Output of a DFT surrogate for materials that may not exist.

formula	space group	case	theory	remark	result
SrTiO3/BaSnxTi1−xO3 (x = 0.25) heterojunction (substrate: PbZr0.25Ti0.75O3(001))	-	-	an ML model of a dielectric-dependent hybrid + spin-orbit coupling	this method failed a lab check	VBO (SrTiO3 − BaSn0.25Ti0.75O3) 0.33 eV
double-layer MnAsS3	-	-	ML-r2SCAN+rVV10	this method failed a lab check	work of adhesion (Wad) 0.275 J m-2
lanthanum lutetium oxide (La5Lu3O12)	P-1	-	ML-r2SCAN and HSE06	-	total (electronic + ionic) dielectric constant 16.9
GeSe2	P21/c	Cl on Se's site	ML-r2SCAN+rVV10 with HSE06 band edges	further charges may be stable	(0/-) charge transition level above the VBM 1.48 eV
lanthanum bismuth sulfide (LaBiS3)	Ccc2	-	ML-DFT (r2SCAN)	-	shear modulus 24.1 GPa
Sr(SH)2	P-3m1	-	ML-r2SCAN+rVV10	-	electron effective mass 0.58 m_0
Ca2Ga4Cu3Pd11	C2/m	-	ML-DFT (r2SCAN)	-	K0 130 GPa
YRh/AlGaAs2 (001) Schottky junction	-	-	ML-r2SCAN with HSE06 band edges	this method failed a lab check	electron injection barrier 0.61 eV
rubidium thallium cadmium fluoride (RbTlCdF4)	I4mm	-	ML-hybrid DFT (HSE06)	-	predicted band-gap energy 5.17 eV
Au3Sr on amorphous HfO2 with 7 O/nm² between them	-	-	ML-DFT (r2SCAN)	a learned potential made the glass	work of separation with slabs frozen at the interface geometry 3.08 J m-2
Fe3CrC2O4F12(10-1) slab	Cm	-	ML-r2SCAN+rVV10	-	surface energy σ 0.47 J m-2
terbium nickel boride (TbNi4B)	P6/mmm	(11-22) facet	an ML model of the study of adsorption in HSE06+D4 (starting from r2SCAN's structures)	-	HSE06-D4 Ead of O -1.56 eV
Cs4CdGa12Sb6P4	R-3	-	ML-DFT (r2SCAN)	-	direction-averaged phonon thermal conductivity of the isotopically pure crystal at room temperature from the Boltzmann transport equation with r2SCAN 1.72 W/(m·K)
Tl3In(SeO4)4F4	P-1	-	ML-r2SCAN+rVV10	-	K0 38.1 GPa
Pb2BiCl2F5	I4/mmm	-	ML-r2SCAN+rVV10	-	predicted band-gap energy 3.84 eV
VSi2 on c-BN(001)	-	-	ML-DFT (r2SCAN)	-	specific interfacial energy 4.16 J m-2